Formula & Theory & Remark & Result \\
\hline
Ga$_{0.625}$Al$_{0.375}$N/In$_{0.0625}$Al$_{0.8125}$Ga$_{0.125}$N interface, coherently strained to (0001)-oriented GaN & ML-HSE06+SOC & this method failed a lab check & valence band offset (Al$_{0.375}$Ga$_{0.625}$N relative to In$_{0.0625}$Al$_{0.8125}$Ga$_{0.125}$N) 0.21 eV \\
GaP/ZnO on ZnO(0001) & ML-HSE06+SOC & this method failed a lab check & valence band offset (GaP relative to ZnO) 0.65 eV \\
In0.25Al0.4375Ga0.3125Sb/Hg0.1875Cd0.8125Se0.1875Te0.8125 on Zn0.0625Cd0.9375Te(110) & ML-HSE06+SOC & this method failed a lab check & valence band offset (In$_{0.25}$Al$_{0.4375}$Ga$_{0.3125}$Sb relative to Hg$_{0.1875}$Cd$_{0.8125}$Se$_{0.1875}$Te$_{0.8125}$) 0.59 eV \\
Ge$_{0.125}$Si$_{0.875}$/Si$_{0.1875}$Ge$_{0.6875}$Sn$_{0.125}$ interface, coherently strained to (001)-oriented GaAs & ML-HSE06+SOC & this method failed a lab check & valence band offset (Si$_{0.875}$Ge$_{0.125}$ relative to Si$_{0.1875}$Ge$_{0.6875}$Sn$_{0.125}$) -0.63 eV \\
Zn$_{0.875}$Mg$_{0.125}$O/gallium nitride interface, coherently strained to (0001)-oriented GaN & ML-HSE06+SOC & this method failed a lab check & valence band offset (Mg$_{0.125}$Zn$_{0.875}$O relative to GaN) 0.00 eV \\
gallium phosphide/AlP$_{0.4375}$As$_{0.5625}$ interface, coherently strained to (001)-oriented InP & ML-HSE06+SOC & this method failed a lab check & valence band offset (GaP relative to AlAs$_{0.5625}$P$_{0.4375}$) 0.44 eV \\
Al$_{0.25}$Ga$_{0.75}$As$_{0.625}$Sb$_{0.375}$/AlSb$_{0.75}$As$_{0.25}$ interface, coherently strained to (110)-oriented InP & ML-HSE06+SOC & this method failed a lab check & valence band offset (Al$_{0.25}$Ga$_{0.75}$As$_{0.625}$Sb$_{0.375}$ relative to AlAs$_{0.25}$Sb$_{0.75}$) -0.01 eV \\
In$_{0.125}$Ga$_{0.875}$As$_{0.625}$Sb$_{0.375}$/indium arsenide interface, coherently strained to (001)-oriented GaSb & ML-HSE06+SOC & this method failed a lab check & valence band offset (In$_{0.125}$Ga$_{0.875}$As$_{0.625}$Sb$_{0.375}$ relative to InAs) 0.43 eV \\
Mg$_{0.5625}$Cd$_{0.4375}$Se/Al$_{0.25}$In$_{0.75}$P interface, coherently strained to (001)-oriented AlAs$_{0.25}$Sb$_{0.75}$ & ML-HSE06+SOC & this method failed a lab check & valence band offset (Cd$_{0.4375}$Mg$_{0.5625}$Se relative to In$_{0.75}$Al$_{0.25}$P) -0.91 eV \\
Ga$_{0.75}$In$_{0.25}$N/Al$_{0.75}$In$_{0.25}$N interface, coherently strained to (0001)-oriented ZnO & ML-HSE06+SOC & this method failed a lab check & valence band offset (In$_{0.25}$Ga$_{0.75}$N relative to In$_{0.25}$Al$_{0.75}$N) 0.41 eV \\
InP/In0.1875Al0.8125As0.625Sb0.375 on GaAs(110) & ML-HSE06+SOC & this method failed a lab check & valence band offset (InP relative to In$_{0.1875}$Al$_{0.8125}$As$_{0.625}$Sb$_{0.375}$) -0.55 eV \\
InP$_{0.0625}$As$_{0.9375}$/Ga$_{0.75}$In$_{0.25}$Sb interface, coherently strained to (001)-oriented InP & ML-HSE06+SOC & this method failed a lab check & valence band offset (InAs$_{0.9375}$P$_{0.0625}$ relative to In$_{0.25}$Ga$_{0.75}$Sb) -0.83 eV \\
In$_{0.5}$Al$_{0.1875}$Ga$_{0.3125}$As/indium arsenide interface, coherently strained to (001)-oriented GaAs & ML-HSE06+SOC & this method failed a lab check & valence band offset (In$_{0.5}$Al$_{0.1875}$Ga$_{0.3125}$As relative to InAs) -0.27 eV \\
Ga$_{0.3125}$Al$_{0.6875}$Sb/Ga$_{0.5}$In$_{0.5}$As interface, coherently strained to (001)-oriented GaSb & ML-HSE06+SOC & this method failed a lab check & valence band offset (Al$_{0.6875}$Ga$_{0.3125}$Sb relative to In$_{0.5}$Ga$_{0.5}$As) 0.13 eV \\
Ga$_{0.4375}$In$_{0.5625}$As/In$_{0.5}$Al$_{0.5}$As$_{0.6875}$Sb$_{0.3125}$ interface, coherently strained to (001)-oriented AlSb & ML-HSE06+SOC & this method failed a lab check & valence band offset (In$_{0.5625}$Ga$_{0.4375}$As relative to In$_{0.5}$Al$_{0.5}$As$_{0.6875}$Sb$_{0.3125}$) 0.09 eV \\
Ge$_{0.4375}$Si$_{0.5625}$/Ge$_{0.15625}$Si$_{0.84375}$ interface, coherently strained to (001)-oriented In$_{0.6875}$Ga$_{0.3125}$P & ML-HSE06+SOC & this method failed a lab check & valence band offset (Si$_{0.5625}$Ge$_{0.4375}$ relative to Si$_{0.84375}$Ge$_{0.15625}$) 0.15 eV \\
Si/Al0.5Ga0.5As on Si0.5Ge0.5(001) & ML-HSE06+SOC & this method failed a lab check & valence band offset (Si relative to Al$_{0.5}$Ga$_{0.5}$As) -0.02 eV \\
Ge$_{0.15625}$Si$_{0.84375}$/GaSb$_{0.5625}$As$_{0.4375}$ interface, coherently strained to (001)-oriented Si$_{0.5}$Ge$_{0.5}$ & ML-HSE06+SOC & this method failed a lab check & valence band offset (Si$_{0.84375}$Ge$_{0.15625}$ relative to GaAs$_{0.4375}$Sb$_{0.5625}$) -0.83 eV \\
GaSb$_{0.8125}$As$_{0.1875}$/InP$_{0.625}$As$_{0.375}$ interface, coherently strained to (001)-oriented GaSb & ML-HSE06+SOC & this method failed a lab check & valence band offset (GaAs$_{0.1875}$Sb$_{0.8125}$ relative to InAs$_{0.375}$P$_{0.625}$) 0.65 eV \\
InP$_{0.9375}$As$_{0.0625}$/Ga$_{0.5}$Al$_{0.5}$As interface, coherently strained to (001)-oriented GaSb & ML-HSE06+SOC & this method failed a lab check & valence band offset (InAs$_{0.0625}$P$_{0.9375}$ relative to Al$_{0.5}$Ga$_{0.5}$As) -0.30 eV \\
In$_{0.4375}$Al$_{0.4375}$Ga$_{0.125}$As/aluminum antimonide interface, coherently strained to (001)-oriented InAs$_{0.6875}$Sb$_{0.3125}$ & ML-HSE06+SOC & this method failed a lab check & valence band offset (In$_{0.4375}$Al$_{0.4375}$Ga$_{0.125}$As relative to AlSb) -0.11 eV \\
indium phosphide/Al$_{0.3125}$Ga$_{0.6875}$As$_{0.375}$Sb$_{0.625}$ interface, coherently strained to (001)-oriented In$_{0.0625}$Al$_{0.9375}$Sb & ML-HSE06+SOC & this method failed a lab check & valence band offset (InP relative to Al$_{0.3125}$Ga$_{0.6875}$As$_{0.375}$Sb$_{0.625}$) -0.57 eV \\
CdS$_{0.4375}$Se$_{0.3125}$Te$_{0.25}$/In$_{0.1875}$Al$_{0.8125}$As$_{0.9375}$Sb$_{0.0625}$ interface, coherently strained to (001)-oriented AlSb & ML-HSE06+SOC & this method failed a lab check & valence band offset (CdS$_{0.4375}$Se$_{0.3125}$Te$_{0.25}$ relative to In$_{0.1875}$Al$_{0.8125}$As$_{0.9375}$Sb$_{0.0625}$) -0.61 eV \\
In0.3125Ga0.6875As/Al0.9375Ga0.0625As0.8125P0.1875 on GaAs(001) & ML-HSE06+SOC & this method failed a lab check & valence band offset (In$_{0.3125}$Ga$_{0.6875}$As relative to Al$_{0.9375}$Ga$_{0.0625}$As$_{0.8125}$P$_{0.1875}$) 0.74 eV \\
MgSe$_{0.625}$S$_{0.375}$/InP$_{0.3125}$As$_{0.6875}$ interface, coherently strained to (001)-oriented AlAs$_{0.375}$Sb$_{0.625}$ & ML-HSE06+SOC & this method failed a lab check & valence band offset (MgS$_{0.375}$Se$_{0.625}$ relative to InAs$_{0.6875}$P$_{0.3125}$) -1.77 eV \\
Al$_{0.125}$Ga$_{0.875}$P$_{0.625}$Sb$_{0.375}$/aluminum antimonide interface, coherently strained to (001)-oriented InP & ML-HSE06+SOC & this method failed a lab check & valence band offset (Al$_{0.125}$Ga$_{0.875}$P$_{0.625}$Sb$_{0.375}$ relative to AlSb) -0.14 eV \\
In$_{0.125}$Ga$_{0.875}$As$_{0.6875}$P$_{0.3125}$/Al$_{0.5625}$Ga$_{0.4375}$As$_{0.9375}$P$_{0.0625}$ interface, coherently strained to (001)-oriented GaAs & ML-HSE06+SOC & this method failed a lab check & valence band offset (In$_{0.125}$Ga$_{0.875}$As$_{0.6875}$P$_{0.3125}$ relative to Al$_{0.5625}$Ga$_{0.4375}$As$_{0.9375}$P$_{0.0625}$) 0.24 eV \\
In$_{0.3125}$Ga$_{0.6875}$As$_{0.375}$Sb$_{0.625}$/In$_{0.25}$Al$_{0.75}$As$_{0.1875}$Sb$_{0.8125}$ interface, coherently strained to (001)-oriented GaSb & ML-HSE06+SOC & this method failed a lab check & valence band offset (In$_{0.3125}$Ga$_{0.6875}$As$_{0.375}$Sb$_{0.625}$ relative to In$_{0.25}$Al$_{0.75}$As$_{0.1875}$Sb$_{0.8125}$) 0.23 eV \\
Ga$_{0.625}$Al$_{0.375}$As/Al$_{0.75}$In$_{0.25}$P interface, coherently strained to (001)-oriented GaAs$_{0.875}$P$_{0.125}$ & ML-HSE06+SOC & this method failed a lab check & valence band offset (Al$_{0.375}$Ga$_{0.625}$As relative to In$_{0.25}$Al$_{0.75}$P) 0.69 eV \\
Si0.71875Ge0.28125/GaAs0.3125P0.4375Sb0.25 on InP(001) & ML-HSE06+SOC & this method failed a lab check & valence band offset (Si$_{0.71875}$Ge$_{0.28125}$ relative to GaAs$_{0.3125}$P$_{0.4375}$Sb$_{0.25}$) 0.00 eV \\
Sn$_{0.0625}$Ge$_{0.9375}$/Si$_{0.8125}$Ge$_{0.125}$Sn$_{0.0625}$ interface, coherently strained to (001)-oriented Si$_{0.25}$Ge$_{0.75}$ & ML-HSE06+SOC & this method failed a lab check & valence band offset (Ge$_{0.9375}$Sn$_{0.0625}$ relative to Si$_{0.8125}$Ge$_{0.125}$Sn$_{0.0625}$) 0.67 eV \\
In$_{0.4375}$Ga$_{0.5625}$As$_{0.4375}$Sb$_{0.5625}$/In$_{0.125}$Ga$_{0.875}$As$_{0.125}$Sb$_{0.875}$ interface, coherently strained to (110)-oriented InAs$_{0.8125}$Sb$_{0.1875}$ & ML-HSE06+SOC & this method failed a lab check & valence band offset (In$_{0.4375}$Ga$_{0.5625}$As$_{0.4375}$Sb$_{0.5625}$ relative to In$_{0.125}$Ga$_{0.875}$As$_{0.125}$Sb$_{0.875}$) -0.17 eV \\